Estimated by a model fitted to DFT

- baddeleyite-type hafnium dioxide, Na-Lu pair (Na_i–Lu_Hf): ML-estimated HSE06 hybrid DFT E_bind for Fermi level at the host's own trapped hole's level (energy released on pairing) 0 eV
- 4H-carborundum (P63mc), Ni-Cl pair (Ni_C–Cl_C): estimated HSE06 hybrid DFT E_bind for Cl_C[+] + Ni_C[-] -> (Cl_C-Ni_C)[0] (energy released on pairing) 1.78 eV